Formula; Space group; Case; Functional; Remark; Result
Si0.39Al0.3Mg0.19Ti0.12O1.66 glass; -; -; ML-r2SCAN+rVV10; a learned potential made the glass; formation energy -3.07 eV per atom
tetragonal TaTe4(110) on a tetragonal TaO2(100) substrate; -; -; ML-r2SCAN+rVV10; this method failed a lab check; W_sep 0.40 J/m2
Au2GeIn3W6; I4/mcm, no. 140; -; ML-PBEsol; -; bulk elastic modulus 165 GPa
Sb(0001) on HfSiO4(100) (zircon structure); -; -; ML-r2SCAN+rVV10 with HSE06 band edges; -; Schottky barrier to the conduction band 2.67 eV
AgBPt2; P63/mmc, no. 194; -; ML-r2SCAN; -; formation enthalpy -0.19 eV per atom
C3H; Cc, no. 9; -; ML-r2SCAN+rVV10; -; electron effective mass m* 1.68 m0
BaSb2Se4; P21/c, no. 14; -; ML-r2SCAN+rVV10; -; bulk elastic modulus 28.3 GPa
1L-WS2 supported on IrTe2; -; -; ML-r2SCAN+rVV10 with HSE06 band edges; this method failed a lab check; Schottky barrier to the conduction band 1.10 eV
Br4CaH10N2P2 (110); P21/c, no. 14; from the bulk band edges; ML-HSE06; -; ionization potential 7.18 eV
amorphous Ge38Ta18Se44; -; -; ML-r2SCAN; a learned potential made the glass; εs 19.2
B6HfY2; P-4m2, no. 115; -; ML-r2SCAN; -; shear modulus 168 GPa
Be2CuGaS4; I-42m, no. 121; -; ML-r2SCAN; -; direction-averaged phonon thermal conductivity of the isotopically pure crystal at 300 K from the Boltzmann transport equation with r2SCAN 20.1 W/(m K)
CoSe2; Pnnm; -; ML-r2SCAN; -; formation enthalpy -0.33 eV per atom
δ-TaNi3(010)/trigonal Mg3Nb6O11(01-12); -; -; ML-r2SCAN+rVV10 with HSE06 band edges; this method failed a lab check; Schottky barrier to the conduction band 0.57 eV
AsSTb; Pnma, no. 62; -; ML-r2SCAN; -; mean linear CTE at 300 K 11.4 ppm/°C
BaY2S4; Pnma; (301) surface; ML-r2SCAN; -; E_surf 0.78 J/m2
Y5Fe2B6; R-3m; (01-18) surface; ML-r2SCAN; -; N adsorption energy (r2SCAN) -2.78 eV
interface between PdSn and a-HfO2; -; -; ML-r2SCAN; a learned potential made the glass; unrelaxed W_sep 0.45 J/m2
K2AgCl3; Pnma; (012) surface, from the bulk band edges; ML-HSE06; -; ionization potential 6.25 eV
interface between Ca3V and a-ZrO2; -; -; ML-r2SCAN; "a learned potential made the glass; this method failed a lab check"; effective work function 3.55 eV
Te0.62In0.28As0.1 glass; -; -; ML-r2SCAN with HSE06's shift; "a learned potential made the glass; this method failed a lab check"; predicted Tauc-plot optical bandgap 0.83 eV
Si0.56B0.27Hf0.17O1.86 glass; -; -; ML-r2SCAN; a learned potential made the glass; εs 5.15
monoclinic Ni3Sn4(20-1)/cubic CaO(100); -; -; ML-r2SCAN+rVV10 with HSE06 band edges; this method failed a lab check; Schottky barrier to the conduction band 2.32 eV
AsS2Sb2 (10-1); C2/m, no. 12; from the bulk band edges; ML-r2SCAN+rVV10; -; ionization potential 4.68 eV
I-42m Ag2ZnSnS4(110) on I4/mmm Sr4As2O(001); -; -; ML-r2SCAN+rVV10; this method failed a lab check; W_sep 1.05 J/m2
BPd2Rh2 (021); Cmcm, no. 63; -; ML-r2SCAN; -; E_surf 1.85 J/m2
Mg2N3Sb; Cmc21, no. 36; substitutional Li impurity at the Mg site (LiMg); ML-DD-RSH-CAM; further charges may be stable; (0/+) thermodynamic transition level above the valence band edge 0.84 eV
amorphous Sb10Si9Se81; -; -; an ML model of a learned potential; -; mass density (ρ) 4.15 g cm⁻³
InAlP2(110)/YCu2 interface; -; -; ML-r2SCAN; -; interfacial energy σ -0.86 J/m2
orthorhombic TiGe2(111)/orthorhombic SrH2(001); -; -; ML-r2SCAN+rVV10 with HSE06 band edges; this method failed a lab check; Schottky barrier to the conduction band 1.67 eV
KBa2NdF8; I4/mmm; -; ML-r2SCAN; 4f levels left out; predicted bandgap energy 7.42 eV
Li2P2Ti (001); I4/mmm, no. 139; -; an ML model of the study of adsorption in HSE06 (starting from r2SCAN+rVV10's structures); -; CO adsorption energy (HSE06) -0.30 eV